ML estimates for known or invented materials (not simulated directly)

| compound | space group | functional | result |
|---|---|---|---|
| Nb9VCr2CoSn2 | Imm2 | ML-r2SCAN | bulk modulus under hydrostatic loading 156 GPa |
| As4LiTe7 | P-3m1 | ML-r²SCAN+rVV10 | transverse wave speed c_T 1.75 km/s |